Rough figures, taken from calculations and perturbed at random.

For a carbon–carbon defect pair (C_i–C_i) in 4H-SiC, the binding energy (positive if they attract) (between neutral defects) expected from approximate hybrid DFT (HSE06) is 5.52 eV.
Result for a gallium–magnesium defect pair (GaHf–MgHf) in HfZrO4 (hafnium zirconium oxide) (Pc, atomically ordered alloy) (remark: the host may rearrange around Ga_Hf–Mg_Hf(-1)), approximate PBE0 level, transition level above valence band (-1/-3): 1.99 eV.
Q: What is the approximate hybrid DFT (HSE06) binding energy (positive if they attract) (Al_Sc(0) + Al_Sc(+1) → Al_Sc–Al_Sc(+1)) for Al on Sc's site next to Al on Sc's site in cubic Sc2O3 (Ia-3)? A: -0.3 eV.
Question: For a fluorine–yttrium defect pair (FO–YAl) in alpha-Al2O3 (R-3c) (remark: some electrons of F_O–Y_Al(-2) may be the host's own), what is the transition level above valence band (-1/-2) in approximate DFT (r2SCAN)? Answer: 6.26 eV.
The approximate hybrid DFT (HSE06) transition level above valence band (+1/0) for B on Ga's site next to Ga on As's site in zinc-blende GaAs (F-43m) (remark: B_Ga–Ga_As can rearrange into a lower defect) is about 0.33 eV.
System: Ti_i migration in β-Si3N4 (P63/m, 2+ charge state, unpaired electrons: 2); functional: approximate hybrid DFT (HSE06); migration barrier (along [0 0 1]): 0.60 eV.
